Machine-learning estimates, not calculations

surrogate HSE06 run on α-quartz SiO2, extra Cu atom between lattice sites as a nearest neighbour of substitutional Ca on the Si site (remark: shallow levels aren't counted) finished: -1/-3 level relative to the VBM = 7.44 eV
surrogate HSE06 run on monoclinic ZrO2 (P21/c), complex of B replacing a Zr atom and C substituting for Zr finished: binding energy associated with B_Zr(+2) + C_Zr(+2) → B_Zr–C_Zr(+4) = 1.13 eV